Estimates for ideal, clean interfaces

HoRh(100)/CaSb2O6(11-20) / ML-r2SCAN+rVV10 (remark: this method failed a lab check: work of separation) / work of separation (WoS) 4.08 J m-2
Pbcn V2C(111) on P6/mmm LaZn5(11-21) / ML-r2SCAN+rVV10 / work of separation (WoS) 3 J m-2
P4/nmm Bi2OS2(001) on P-3m1 MgAl2C2(0001) / ML-r2SCAN+rVV10 / work of separation (WoS) 0.75 J m-2
Pt2Ge(11-21)/CuAu3(111) / ML-r2SCAN+rVV10 / work of separation (WoS) 2.36 J m-2